Product: Y₃Si₅ (space group Fdd2)
ML-estimated electrical resistivity: 100 μΩ cm